# Surrogate-model predictions for real and hypothetical materials (not simulated directly)

formula; space group; functional; ratio of absorption cross-section to particle volume for a small sphere suspended in water at wavelengths of 700 to 1350 nm [μm²/μm³]
Pd4AlSc2Si4; No. 71; ML-DFT (r2SCAN); 5.31
ZnMn4S8; F-43m; ML-DFT (r2SCAN); 7.88
Pb2HgLi; No. 47; ML-DFT (r2SCAN); 2.73
HfZn2Si2MoRu2; P-6m2; ML-DFT (r2SCAN); 4.19